Task: estimate the ML-r2SCAN meta-GGA result for AgAlO6Ti2 (space group F-43m).
Answer: r2SCAN-calculated ε_inf 4.99

Q: What does ML-r2SCAN meta-GGA give for CsPrTe4 (space group P4/nbm)?
A: The r2SCAN-calculated ε_inf is 8.2.

Q: What does ML-r2SCAN meta-GGA give for strontium yttrium oxide (space group Pnma)?
A: The clamped-ion dielectric permittivity ε(∞) is 3.85.

Task: estimate the ML-r2SCAN meta-GGA result for Ag2BaGeTe4 (space group I-42m).
Answer: r2SCAN-calculated ε_inf 9.7